These calculated values have been blurred a little, so none is exact.

For a system consisting of a Sc_{Al}-Ge_{Al} pair in wurtzite aluminum nitride (P6_3mc, hexagonal), the approximate hybrid DFT (HSE06) metastable (+/0) CTL above the VBM is 4.7 eV.
Density functional theory with approximate r2SCAN with HSE06 band edges puts the Schottky barrier height for electrons for Cd2SeTe(110) with a Zn overlayer (remark: this method failed a lab check: a barrier's change between two contacts on one III–V crystal; this method failed a lab check: a barrier's change between two nitrides or other such compounds on Si or Ge) at -0.1 eV.
Turning to AlAs0.1875P0.8125/GaAs0.625P0.375 on GaP(110), the approximate HSE06 + spin-orbit coupling valence-band offset (AlAs0.1875P0.8125 minus GaAs0.625P0.375) amounts to -0.99 eV.
Q: What is the approximate HSE06 + spin-orbit coupling valence-band offset (Si0.375Ge0.625 minus Ge) for the Si1−xGex (x = 0.625)/Ge heterojunction, strained to Ge (110)? A: -0.27 eV.
Within the approximate DFT (r2SCAN) approximation, the 3D migration energy E_m (upper bound) for vacancy-assisted diffusion of substitutional antimony on silicon sites in 4H-silicon carbide (q=+1, unpaired electrons: 2) takes the value 6.8 eV.
We consider monolayer SnS2 in contact with Ta(100) (remark: the sheet didn't stay whole), for which the approximate r2SCAN+rVV10 unrelaxed W_sep is about 9.00 J m-2.
Applied to carbon substituted for arsenic at the interface of AlAs grown on GaAs(001) (1.56×10¹⁴ per cm²), approximate DFT (r2SCAN) gives the E(dopant in AlAs) − E(dopant in GaAs) as -0.35 eV.
Estimated energy of the highest-lying transition state in which the impurity atom moves for vacancy-assisted diffusion of substitutional nitrogen on oxygen sites in rhombohedral lanthanum aluminate (q=+1) (approximate DFT (r2SCAN)): 1.00 eV.
Within approximate DFT (r2SCAN), the E_bind ((Cl_{O}-V_{O})^{••} formed from Cl_{O}^{•} + V_{O}^{•}, positive if bound) for Cl on O's site next to a vacancy of O in alpha-Al2O3 (R-3c) comes to -0.35 eV.
Here the Schottky barrier height for holes for a Sr(0001)/YOF(0001) stack (remark: this method failed a lab check: a barrier's change between two metals on one substrate) is given by approximate r2SCAN+rVV10 with HSE06 band edges as 5.5 eV.
What does approximate r2SCAN+rVV10 with HSE06 band edges give for the conduction-band offset (PbO minus Mo0.25W0.75Te2) of 1L-PbO/1L-MoxW1−xTe2 (x = 0.25)? 1.40 eV.
Applied to a H_{i}-P_{Ge} pair in α-germanium, approximate hybrid DFT (HSE06) gives the E_bind (neutral pair from neutral constituents, positive if bound) as 1.2 eV.
For an O_{i}-Nb_{Hf} pair in monoclinic hafnium oxide (P2_1/c, monoclinic), we find the approximate hybrid DFT (HSE06) E_bind (neutral pair from neutral constituents, positive if bound) to be 0.94 eV.
Checked the approximate r2SCAN+rVV10 with HSE06 band edges valence-band offset (HfS2 minus SnS2) for 1L-SnS2/1L-HfS2 (remark: this method failed a lab check: barrier for holes) and got 0.90 eV.
Note that the approximate r2SCAN with HSE06 band edges Schottky barrier height for holes for 3C-SiC(110) with a RhGa overlayer (remark: this method failed its lab check) is about 1.60 eV.
The E_bind (neutral pair from neutral constituents, positive if bound) for a Hf_{Si}-Ge_{Si} pair in α-quartz silica, according to approximate hybrid DFT (HSE06), is about -0.2 eV.
The predicted conduction-band offset (ZnSb minus Sb2Te3) for ZnSb(001) on a Sb2Te3(0001) substrate, using approximate r2SCAN+rVV10 with HSE06 band edges, is about 0.4 eV.
The short answer is that the approximate r2SCAN+rVV10 with HSE06 band edges conduction-band offset (HgF2 minus RbCl) for HgF2(111) on a RbCl(100) substrate is -4.60 eV.
